Surrogate-model predictions

crystal, functional, remark, work of separation [J/m^2]
Au(001) deposited on BiOCl(001) (matlockite structure), surrogate r²SCAN+rVV10, this method failed a lab check: a work of adhesion's change between two substrates, 0.42
Ag(001) deposited on B-ended MgB2(0001) (aluminium diboride structure), surrogate r²SCAN+rVV10, "this method has passed no lab check, and failed one on pairs that react", 2.73
Sr(001) deposited on Ti-ended Ti2AlC(0001) (211 MAX structure), surrogate r²SCAN+rVV10, "this method has passed no lab check, and failed one on pairs that react", 1.69
P63/mmc Hf3Al3C5(0001) on P63/mmc Cd(10-11), surrogate r²SCAN+rVV10, -, 1.95
film of α-Co2Si(001) on cubic YMg(100), surrogate r²SCAN+rVV10, -, 3.82
Ni(001) deposited on LaOCl(001) (matlockite structure), surrogate r²SCAN+rVV10, this method failed a lab check: a work of adhesion's change between two substrates, 0.77
P63/mmc Li3As(0001) on Fm-3m Li2O(111), surrogate r²SCAN+rVV10, -, 0.6
film of orthorhombic Gd3NbO7(010) on tetragonal Ba4As2O(001), surrogate r²SCAN+rVV10, -, 0.78
P-6m2 TaN(10-10) on P-1 Nb2Se9(010), surrogate r²SCAN+rVV10, this method failed a lab check: work of separation, 0.52
film of face-centered cubic Rh(100) on trigonal IrGe4(0001), surrogate r²SCAN+rVV10, -, 4.27
film of face-centered cubic Au(110) on orthorhombic CsS(101), surrogate r²SCAN+rVV10, this method failed a lab check: work of separation, 0.64
P42/mnm MoO2(100) on C2/c Pd5B2(201), surrogate r²SCAN+rVV10, -, 1.46
Pmmn TaNi3(001) on Fm-3m InTe(111), surrogate r²SCAN+rVV10, -, 2.28
film of trigonal Ti6O(10-10) on cubic YH2(110), surrogate r²SCAN+rVV10, -, 2.65
film of tetragonal WSi2(101) on face-centered cubic Pb(100), surrogate r²SCAN+rVV10, -, 1.47
P-3m1 HfTe2(0001) on R-3m PtTe(0001), surrogate r²SCAN+rVV10, -, 0.44
film of face-centered cubic Ac(110) on cubic SrTiO3(110), surrogate r²SCAN+rVV10, this method failed a lab check: work of separation, 1.8
P63/mmc Nd(0001) on I-42d CuInS2(101), surrogate r²SCAN+rVV10, this method failed a lab check: work of separation, 2.36
film of cubic Co2MnGa(110) on 3C-Ag(111), surrogate r²SCAN+rVV10, -, 2.63
Fm-3m Co2FeSi(100) on Pnma Sb2Se3(100), surrogate r²SCAN+rVV10, this method failed a lab check: work of separation, 1.67
film of cubic TaN(100) on hexagonal LiPd(10-10), surrogate r²SCAN+rVV10, -, 2.21
film of hexagonal close-packed Os(10-10) on tetragonal Ba3In2O6(001), surrogate r²SCAN+rVV10, this method failed a lab check: work of separation, 1.95
film of tetragonal AlInAs2(112) [zincblende (110)] on orthorhombic Sc2Te3(001), surrogate r²SCAN+rVV10, -, 1
film of cubic LaNi2(100) on hexagonal WS2(0001), surrogate r²SCAN+rVV10, this method failed a lab check: work of separation, 1.17